# Machine-learning estimates for real and hypothetical materials (not simulated directly)

| crystal | space group | functional | plasma frequency ωp [eV] |
|---|---|---|---|
| SrLa₃Si₂₀Ru₄ | P4/mmm | ML-r2SCAN | 2.7 |
| magnesium cerium selenide (MgCe₃Se₄) | Pm-3m | ML-r²SCAN+rVV10 | 2.9 |
| Hf₃CAs₂ | P-3m1 | ML-r2SCAN | 4.4 |
| La₄Ti₆Ga₄Ag₃Sn₃ | C2 | ML-r2SCAN | 1.2 |
| Tl₂BiAs₂P₂ | I-42d | ML-r²SCAN+rVV10 | 3.0 |
| Ba₂Sr₂CaBi₃O₁₂ | Pm | ML-r2SCAN | 2.1 |
| Sr₃Ga₆Ni₂IrPd₃ | P4/nmm | ML-r2SCAN | 4.1 |
| Sr₈Ni₈Pd₈Pt₇Rh | P4/mmm | ML-r2SCAN | 2.9 |